Estimates from a network trained on simulations for known or invented materials (not first-principles results):

crystal, space group, system, method, remark, result
CoPd2InSn, "P4/nmm, #129", -, ML-r2SCAN meta-GGA, -, plasma frequency 4.3 eV
"a-Al–Y–O (32.4 at.% Al, 7.6 at.% Y and 60 at.% O)", -, -, ML-r2SCAN+rVV10, a learned potential made the glass, modulus of elasticity 140 GPa
Ir2VGa, "P4/mmm, #123", -, ML-r2SCAN meta-GGA, -, bulk elastic modulus 264 GPa
(101) TiCrMnC surface, "P4/nmm, #129", -, ML-r2SCAN meta-GGA, -, electron work function 3.9 eV
"CoPt(001) [P4/mmm]/AlSb(100) [F-43m] junction, coincidence cell 2", -, -, ML-r2SCAN+rVV10, this method failed a lab check, work of separation per unit area 3.0 J/m^2
AlSb0.9375As0.0625–Al0.875In0.125Sb heterointerface on GaP0.0625Sb0.9375(001), -, -, ML-HSE06 + SOC, this method failed a lab check, electron barrier from AlAs0.0625Sb0.9375 into In0.125Al0.875Sb 0.0 eV
RbCdCuS2, "Cmme, #67", -, ML-r2SCAN+rVV10, -, valence-band hole effective mass 1.2 m_0
Cu3Au(111) in contact with baddeleyite-type HfO2(001), -, -, ML-r2SCAN+rVV10, this method failed a lab check, interface separation energy 1.0 J/m^2
Cs2WS4, "Pnma, #62", -, ML-r2SCAN+rVV10, -, estimated electronic band gap 2.4 eV
La5Si8SnPd2Pt8, "Pm, #6", -, ML-r2SCAN meta-GGA, -, plasma frequency 3.7 eV
SrMoO4(001) [I4_1/a]/K2HgO2(001) [I4/mmm], -, -, ML-r2SCAN+rVV10 with HSE06 band edges, -, hole barrier from SrMoO4 into K2HgO2 -2.0 eV
Ru2HfSi, "Fm-3m, #225", at 300 kelvin, ML-r2SCAN meta-GGA, -, k_L (no isotope scattering) 18 W m-1 K-1